Surrogate-model predictions

estimated r²SCAN+rVV10 gives Pm-3m RbCaF3(110) on P21/c LaTaO4(100) a W_sep of 0.9 J/m2. estimated r²SCAN+rVV10 gives R-3m sodium bifluoride (11-20) covered by P63/mmc lutetium(0001) (remark: this method failed a lab check: work of separation) a W_sep of 0.97 J/m2. estimated r²SCAN+rVV10 predicts that P3121 germanium dioxide (10-10) covered by I4/mmm NbGa3(101) (remark: this method failed a lab check: work of separation) has a W_sep of 2.47 J/m2. estimated r²SCAN+rVV10 predicts that I4/mcm titanium diantimonide (112) covered by Pm-3m thorium monotelluride (111) has a W_sep of 2.7 J/m2. estimated r²SCAN+rVV10 predicts that Pmmn Cu3Al(100) covered by Im-3m tantalum(110) has a W_sep of 4.06 J/m2. estimated r²SCAN+rVV10 gives P-3m1 BaMg2Sb2(10-11) covered by Fddd RuAl2(111) a W_sep of 1.44 J/m2. estimated r²SCAN+rVV10 gives P6/mmm YGa2(10-11) covered by Pnma dicobalt silicide (101) a W_sep of 3.35 J/m2. estimated r²SCAN+rVV10 gives a film of barium(110) on Al-terminated aluminium diboride-type aluminum diboride (0001) (remark: this method has passed no lab check, and failed one on pairs that react) a W_sep of 1.49 J/m2.